The numbers that follow are not calculations or measurements: all are machine-learned estimates of what the specified method would give. Some random noise has been added.

In the case of a single N interstitial placed at the RhSi (FeSi type)-on-SiGe(110) interface (remark: an idealized interface), the dopant segregation energy from ML-r2SCAN is about -2.4 eV.
At the ML-r2SCAN level, the relaxed separation work for the interface between Al3Sc(111) and ZrC(001) (rock salt structure) containing 8.3 atoms of Zr per square nanometre (remark: not checked against measurements) is about 2.9 J/m2.
We report the ML-r2SCAN+rVV10 relaxed work of separation for W(110) in contact with polar orthorhombic hafnia-type ZrO2(110) across an interface containing 5.4 atoms of C per square nanometre (remark: this method failed a lab check: a work of adhesion's change between two substrates) as 1.5 J/m2.
With ML-r2SCAN, the interface segregation energy (lowest-energy interface site minus semiconductor bulk site) for the N_Si substitutional defect at the junction of YIn and Si(111) (remark: an idealized interface) is about -2.1 eV.
